# Machine-learning estimates for known or invented materials (not simulated directly)

[ML-r2SCAN meta-GGA] BiBe₈Mg₇Sb₂As₄ (space group Fd3̄m, no. 227): position of the reflectivity dip = 622 nm
[ML-r2SCAN meta-GGA] Ac4Mg3Cd5Al8 (space group P-4m2): position of the reflectivity dip = 540 nm
[ML-r2SCAN meta-GGA] Be₂Ni₅Ta (space group P4/mmm, no. 123): position of the reflectivity dip = 486 nm
[ML-r2SCAN meta-GGA] Co₇Fe₂Zn₂Mn₂Y (space group C222, no. 21): position of the reflectivity dip = 482 nm
[ML-r2SCAN meta-GGA] Fe₃TaLa₂ (space group Cmmm, no. 65): position of the reflectivity dip = 504 nm
[ML-r2SCAN meta-GGA] GaNi₇ (space group I4/mmm, no. 139): position of the reflectivity dip = 506 nm
[ML-r2SCAN meta-GGA] ZrScTa2Mn12V8 (space group Fm-3m): position of the reflectivity dip = 489 nm
[ML-r2SCAN meta-GGA] Ca4Au7P6 (space group Im-3m): position of the reflectivity dip = 585 nm
[ML-r2SCAN meta-GGA] PtPd₄Ti₅ (space group P4/mmm, no. 123): position of the reflectivity dip = 429 nm
[ML-r2SCAN meta-GGA] Pt₅Ni₁₄FePa₃ (space group P1̄, no. 2): position of the reflectivity dip = 512 nm
[ML-r2SCAN meta-GGA] InPt₃Sc₄ (space group P4/mmm, no. 123): position of the reflectivity dip = 444 nm
[ML-r2SCAN meta-GGA] Pt₅Ga₆Al₉Y₉La₆ (space group P4/mmm, no. 123): position of the reflectivity dip = 505 nm
[ML-r2SCAN meta-GGA] NbZr₃N₄ (space group Cmmm, no. 65): position of the reflectivity dip = 481 nm
[ML-r2SCAN meta-GGA] PtFe₃V₂ (space group P6₃/mmc, no. 194): position of the reflectivity dip = 469 nm
[ML-r2SCAN meta-GGA] Rh₃Cu₂V₁₄ (space group P4₁22, no. 91): position of the reflectivity dip = 423 nm
[ML-r2SCAN meta-GGA] Ni2RuSe4 (space group P-1): position of the reflectivity dip = 501 nm